Estimates from a network trained on simulations for possibly hypothetical materials (not simulated directly):

ML-DFT (r2SCAN) predicts that orthorhombic CsPaIrO6 in Imma has a hole mass of 2.34 m_e.
ML-hybrid DFT (HSE06) gives orthorhombic Li5V12O30 in Amm2 (remark: without LO-TO splitting) a top optical phonon of 1109 cm-1.
ML-DFT (r2SCAN) predicts that the hexagonal Co2HfLu (0001) surface in P63/mmc has a work function of 2.95 eV.
an ML model of a dielectric-dependent hybrid + SOC predicts that the La0.5Y0.5Al0.5In0.5O3/NaNbO3 heterojunction, strained to LaAlO3 (001) (remark: this method failed a lab check) has an electron barrier from the first layer into the second of -2.97 eV.
ML-hybrid DFT (HSE06) predicts that a nitrogen atom occupying a silicon lattice site in monoclinic SiSeS in C2/m (remark: further charges may be stable) has a transition level above valence band (0/-1) of 1.44 eV.
ML-DFT (r2SCAN) predicts that a neutral P vacancy in SrNi2P2 in I4/mmm (P-rich) has a defect formation energy of 2.26 eV.
ML-r²SCAN+rVV10 with HSE06 band edges gives a Cd (10-10) contact to single-layer BiOCl (remark: this method failed a lab check) an electron barrier of -0.29 eV.
ML-DFT (r2SCAN) gives Li4HgO3 in R-3m a bulk modulus of 75 GPa.
ML-r²SCAN+rVV10 gives the N–Sb antisite pair in tetragonal Al2SbN in P-4m2 (charge: 0) an energy to exchange two nearby atoms of 1.42 eV.
ML-hybrid DFT (HSE06) gives tetragonal Ga9Ag4Sb2Au2O16 in P4/mmm an estimated band gap of 0.00 eV.
ML-DFT-LDA predicts that the hexagonal Ti3Nb2Sn3Si (10-11) surface in P63/mcm has a work function of 4.29 eV.
ML-DFT (r2SCAN) gives Si18.5Sc10.9Al6.9O63.7 glass (remark: a learned potential made the glass) a formation energy of -3.16 eV/atom.
ML-DFT (r2SCAN) gives a neutral missing sulfur atom in tetragonal Si4Sb2S9 in P-4m2 (S-rich) a defect formation energy of 1.68 eV.
ML-r²SCAN+rVV10 with HSE06 band edges predicts that a L12 ThRh3 (110)/cubic NaBr (100) stack (remark: this method failed a lab check) has an electron barrier of 1.58 eV.
ML-HSE06 + SOC predicts that the Si0.625Ge0.3125Sn0.0625/Ge0.125Si0.875 heterojunction, strained to Si0.59Ge0.41 (001) (remark: this method failed a lab check) has an electron barrier from the first layer into the second of -0.25 eV.
ML-r²SCAN0 predicts that Cs3CeF7 in Cm has an electronic permittivity of 2.12.
ML-DFT (r2SCAN) gives orthorhombic CaFe4Si2 in Pnnm a plasma frequency of 3.07 eV.
ML-DFT (r2SCAN) predicts that the orthorhombic CaLa4Ir2 (011) surface in Ima2 has a work function of 2.61 eV.
ML-DFT (r2SCAN) predicts that rhombohedral Y2Th3Si in R-3m has a plasma frequency of 3.24 eV.
ML-DFT (r2SCAN) gives LaMg4Pd2 in Cmmm a shear modulus of 21.3 GPa.
ML-HSE06 + SOC predicts that the InAs/In0.25Al0.75As0.4375Sb0.5625 heterojunction, strained to InSb (001) (remark: this method failed a lab check) has a hole barrier from the first layer into the second of -0.03 eV.
ML-r²SCAN+rVV10 gives monoclinic BaSrSnS4 in P21/m an estimated band gap of 2.54 eV.
ML-DFT (r2SCAN) gives TaC on ZnS(110) an interface energy of 0.77 J/m².
ML-DFT (r2SCAN) gives orthorhombic BaYAg10 in Pmmm a plasma frequency of 4.87 eV.